Surrogate-model predictions

{"formula": "2H-MoS2", "sg": "P63/mmc", "case": "Al on Mo's site next to Li on Mo's site", "xc": "surrogate HSE", "binding energy (positive if they attract) (Al_Mo(-1) + Li_Mo(-1) → Al_Mo–Li_Mo(-2)) [eV]": 0.68}
{"formula": "HfSiO4", "sg": "I41/amd", "case": "As on O's site next to B on Si's site", "xc": "ML-predicted HSE", "remark": "shallow levels aren't counted", "transition level above valence band (+4/+3) [eV]": 1.68}
{"formula": "corundum Al2O3", "sg": "R-3c", "case": "W_i migration, 1+ charge state", "xc": "ML-r²SCAN", "migration barrier [eV]": 2.85}
{"formula": "rhombohedral TaLiO3", "sg": "R3c", "case": "As_i migration, 1- charge state", "xc": "surrogate HSE", "migration barrier [eV]": 0.71}
{"formula": "4H-SiC", "sg": "P63mc", "case": "complex of a S-on-C substitution and a F-on-C substitution", "xc": "surrogate HSE", "remark": "shallow levels aren't counted", "transition level above valence band (+3/+2) [eV]": 1.85}
{"formula": "Ge", "case": "complex of a substitutional Si dopant and a substitutional Cl dopant", "xc": "ML-predicted HSE", "binding energy (positive if they attract) (between neutral defects) [eV]": 0.27}
{"formula": "wurtzite BeO", "case": "complex of a N-on-O substitution and a Ga-on-Be substitution", "xc": "ML-HSE", "binding energy (positive if they attract) (between neutral defects) [eV]": 6.73}
{"formula": "c-BN", "case": "complex of a Zn-on-B substitution and an In-on-B substitution", "xc": "surrogate HSE", "remark": "shallow levels aren't counted", "transition level above valence band (+1/0) [eV]": 0.37}